Estimates from a network trained on simulations (not first-principles results)

## triclinic La4Si4O13 (P-1)
ML-HSE results
electronic permittivity: 3.34

## tetragonal RbMgP (P4/nmm)
ML-HSEsol results
static dielectric constant: 10.3